formula  functional  remark  conduction band step from GaAs to Al0.1875Ga0.8125As0.625P0.375 [eV]
GaAs/Al0.1875Ga0.8125As0.625P0.375 heterojunction on GaAs0.5P0.5(110)  ML-HSE06+SOC  this method failed a lab check  0.17